ML-r2SCAN, of the electrons alone, at long wavelengths predicts that Mg3Tl2Si6O18 in Cccm has a birefringence of 0.041.

ML-DFT (r2SCAN) gives AgZn3InTe5 in P1 a birefringence of 0.022.

ML-r2SCANh, of the electrons alone, at long wavelengths gives NiZn4O5 in Cmc21 a birefringence of 0.018.

ML-hybrid DFT (HSE06) gives Mn2ZrTi4O12 in P4/nbm a birefringence of 0.022.

ML-hybrid DFT (HSE06) predicts that Sr2Cu(PO4)2 in C2/m has a birefringence of 0.077.

ML-hybrid DFT (HSE06) gives BaMg(SeO4)2 in R-3 a birefringence of 0.031.

ML-hybrid DFT (HSE06) predicts that SrSmAlO4 in I4mm has a birefringence of 0.023.

ML-hybrid DFT (HSE06) gives CaThMnSnO6 in P1 a birefringence of 0.031.

ML-DFT (r2SCAN) predicts that double perovskite Ca2LaNbO6 has a birefringence of 0.042.

ML-r2SCAN and HSE06 gives CoSn2AsO8 in I-4m2 a birefringence of 0.165.

ML-hybrid DFT (HSE06) gives CaYFeSnO6 in P1 a birefringence of 0.035.

ML-hybrid DFT (HSE06) gives KY(SeO3)Cl2 in P1 a birefringence of 0.091.

ML-DFT (r2SCAN) predicts that Tl5TiO4(OH) in C2/m has a birefringence of 0.124.

ML-hybrid DFT (HSE06) gives MnRh2Se4 in Fd-3m a birefringence of 0.000.

ML-HSE06, of the electrons alone, at long wavelengths predicts that AgNdW2O8 in C2/m has a birefringence of 0.069.

ML-hybrid DFT (HSE06) predicts that RbMnI3 in P63/mmc has a birefringence of 0.045.

ML-r2SCAN, of the electrons alone, at long wavelengths gives BaSbScZrO6 in Pm a birefringence of 0.086.

ML-r2SCAN+U and HSE06 gives CaTi4O8 in P1 a birefringence of 0.418.

ML-hybrid DFT (HSE06) gives Er3Sc3V3Ni6O19 in P21/m a birefringence of 0.096.

ML-hybrid DFT (HSE06) predicts that YBiO2Se in Cmcm has a birefringence of 0.186.

ML-hybrid DFT (HSE06) gives Ca4Zn2O7 in Cmce a birefringence of 0.081.

ML-hybrid DFT (HSE06) gives Rb2Se in Fm-3m a birefringence of 0.000.

ML-r2SCAN+U and HSE06 gives Fr2LiVCl6 in C2/m a birefringence of 0.022.

ML-DFT (r2SCAN) gives Cd3Fe2Cu3Sb2S8 in P1 a birefringence of 0.182.

ML-hybrid DFT (HSE06) gives Sn3Ge5O12 in I212121 a birefringence of 0.039.

ML-r2SCAN, of the electrons alone, at long wavelengths predicts that Na2BaMgI6 in P21 has a birefringence of 0.021.

ML-hybrid DFT (HSE06) gives CaMgO2 in P3121 a birefringence of 0.007.

ML-DFT (r2SCAN) gives Er2Ti2O7 in Fd-3m a birefringence of 0.003.

ML-hybrid DFT (HSE06) gives Zn2VO3(PO4) in Cm a birefringence of 0.056.

ML-hybrid DFT (HSE06) gives Mn2GeO4 in Pnma a birefringence of 0.053.

ML-hybrid DFT (HSE06) predicts that CdFeGe3F13 in I4/mcm has a birefringence of 0.010.

ML-r2SCAN+rVV10 and HSE06 gives C9H11ClCuN6 in Pmn21 a birefringence of 0.175.